Estimated by a model fitted to DFT

1. Tb(0001)/SiO2(101) (P41212) junction: ML-r2SCAN+rVV10 (remark: this method failed a lab check: work of separation) work of separation W_sep 3.2 J m⁻²